Estimates, from a fitted model

For each compound: ML-estimated band gap E_g [eV]; ML-estimated formation enthalpy [eV per atom]; ML-estimated volume per atom [Å³]
ordered K0.2Li1.8Te 3.03 -1.19 24.2
Tl2GeAu2S4 2.14 -0.30 24.6
Ba1.95Sr0.05Ti4O9F2 3.19 -3.47 12.90
Mg0.2Mn0.8GeN2 2.80 -0.48 12.09
Sr3As3O10Cl 4.87 -2.38 15.40
Sb2Se1.17S1.83 1.38 -0.28 25.4
RbAlS2 4.57 -1.57 27.2
ordered Mg0.25Zn0.25Cd0.5S 3.17 -1.05 22.9
HgLuCsTe3 1.71 -1.07 36.2
RbTmEuS3 2.26 -2.23 27.1
ZnC2S2N2 4.17 0.04 18.58
P21/c AsPrSe 0.90 -1.64 24.3
CsAu0.9Ce0.1 1.82 -0.38 40.7
Pb0.94Sn0.2Se0.8Te0.06 0.24 -0.41 29.2
Ba2Pd0.01Cd0.99TeO6 3.21 -2.27 14.52
Ba2ScIn0.9Ga0.1S5 2.81 -1.94 25.5